Machine-learning estimates, not calculations

With ML-predicted r2SCAN+rVV10, we obtain for Ti5Si3(10-10)/Mo3Si(100) a W_sep of 4.4 J/m2.

Calculations on F-43m CdS(111)A on Fm-3m PbF2(111) with ML-predicted r2SCAN+rVV10 yield a W_sep of 0.7 J/m2.

With ML-predicted r2SCAN+rVV10, we obtain for InBi(102)/Yb(110) a W_sep of 1.9 J/m2.

Calculations on HfW2(100)/Hf2Te(001) with ML-predicted r2SCAN+rVV10 yield a W_sep of 2.6 J/m2.

With ML-predicted r2SCAN+rVV10, we obtain for Ir(110)/FeP2(010) (remark: this method failed a lab check: work of separation) a W_sep of 4.2 J/m2.

With ML-predicted r2SCAN+rVV10, we obtain for BaMg2As2(0001)/AlP(111)B a W_sep of 0.7 J/m2.

Calculations on Fm-3m Rh(100) on Fm-3m Li2Te(110) with ML-predicted r2SCAN+rVV10 (remark: this method failed a lab check: work of separation) yield a W_sep of 1.8 J/m2.

Calculations on P6/mmm TaB2(0001) on R-3m CsICl2(10-11) with ML-predicted r2SCAN+rVV10 (remark: this method failed a lab check: work of separation) yield a W_sep of 2.2 J/m2.

With ML-predicted r2SCAN+rVV10, we obtain for Fe(110)/AgCoO2(0001) (remark: this method failed a lab check: work of separation) a W_sep of 2.5 J/m2.

Calculations on Hf(0001)/Mo3B2(100) with ML-predicted r2SCAN+rVV10 yield a W_sep of 5 J/m2.

Calculations on Ca(111) bonded to Zr-terminated orthorhombic perovskite-structured CaZrO3(010) with ML-predicted r2SCAN+rVV10 (remark: this method failed a lab check: a work of adhesion's change between two substrates) yield a W_sep of 1.4 J/m2.

Calculations on ZrSi2(010)/Bi2Ru2O7(100) with ML-predicted r2SCAN+rVV10 yield a W_sep of 3.6 J/m2.